ML-r2SCAN gives AuSiBiSe₂ [#36] a ρλ product along the least favorable axis of 323 ×10⁻¹⁶ Ω m².
ML-r2SCAN gives Sr₃Fe₂GdO₉ [#164] a magnetic transition temperature from mean-field theory (MFT) of 544 K.